Approximate values: calculated results with some random noise added.

The entry for a germanium atom occupying a silicon lattice site next to hydrogen at an interstitial site in beta-silicon nitride records the approximate r2SCAN binding energy Eb (positive = bound) for Ge(Si)[0] + H(i)[+1] -> (Ge(Si)-H(i))[+1] as 0.33 eV.
For substitutional phosphorus next to substitutional silicon in cubic carbon (C) (Fd-3m), we find the approximate HSE06 binding energy Eb (positive = bound) for Fermi energy at mid-gap to be about -2.4 eV.
The approximate PBE0 result for the binding energy Eb (positive = bound) for Al(Si)[0] + F(O)[+1] -> (Al(Si)-F(O))[+1] of an aluminum atom occupying a silicon lattice site next to a fluorine atom occupying an oxygen lattice site in tetragonal zirconium silicate (ZrSiO4) (I41/amd) is about 0.66 eV.
We consider a nitrogen-on-oxygen antisite defect next to an oxygen-on-nitrogen antisite defect in sinoite (disilicon dinitride oxide), for which the approximate HSE06 binding energy Eb (positive = bound) for N(O)[-1] + O(N)[-1] -> (N(O)-O(N))[-2] is about 0.02 eV.
The binding energy Eb (positive = bound) for Cd(Ga)[+1] + P(N)[+1] + 2 h⁺ -> (Cd(Ga)-P(N))[+4] obtained with approximate HSE06 for a cadmium atom occupying a gallium lattice site next to a phosphorus atom occupying a nitrogen lattice site in alpha-gallium nitride (remark: Cd_Ga–P_N(+4) can rearrange into a lower defect; Cd_Ga–P_N(+4) may not be converged; Cd_Ga–P_N can rearrange into a lower defect) is 2.09 eV.
The table lists the approximate r2SCAN binding energy Eb (positive = bound) for Al(Ga)[0] + Ga(i)[+3] -> (Al(Ga)-Ga(i))[+3] for an aluminum atom occupying a gallium lattice site next to the gallium self-interstitial in wurtzite gallium nitride (P63mc) (remark: Al_Ga–Ga_i(+3) has rearranged away from the named sites) as about 0.7 eV.
If approximate r2SCAN is used for hydrogen at an interstitial site next to hydrogen at an interstitial site in tetragonal strontium titanate (remark: sensitive to the host's soft mode; the perfect host can distort, which the reference lacks), the resulting binding energy Eb (positive = bound) for H(i)[+1] + H(i)[+1] -> (H(i)-H(i))[+2] is about 0.04 eV.
The approximate PBE0 functional places the binding energy Eb (positive = bound) for F(O)[+1] + Si(Al)[+1] -> (F(O)-Si(Al))[+2] for a fluorine atom occupying an oxygen lattice site next to a silicon atom occupying an aluminum lattice site in rhombohedral lanthanum aluminate (R-3c) at about -0.12 eV.
For a silver atom occupying a cadmium lattice site next to a missing cadmium atom in zincblende cadmium telluride (remark: Ag_Cd–v_Cd(-3) is lower with its parts further apart; Ag_Cd–v_Cd can rearrange into a lower defect), we find the approximate HSE06 binding energy Eb (positive = bound) for Ag(Cd)[-1] + v(Cd)[-2] -> (Ag(Cd)-v(Cd))[-3] to be about -0.9 eV.
With approximate HSE06, the binding energy Eb (positive = bound) for Sc(Hf)[-1] + Si(Hf)[-2] -> (Sc(Hf)-Si(Hf))[-3] for a scandium atom occupying a hafnium lattice site next to a silicon atom occupying a hafnium lattice site in orthorhombic hafnium oxide (HfO2) (Pca21) is about -0.14 eV.
Our approximate HSE06 estimate of the binding energy Eb (positive = bound) for Mg(Ti)[0] + H(i)[+1] -> (Mg(Ti)-H(i))[+1] for Mg on Ti's site next to interstitial H in rutile TiO2 (P42/mnm) (remark: sensitive to the host's soft mode; the host may rearrange around Mg_Ti–H_i(+1)) is about 0.56 eV.
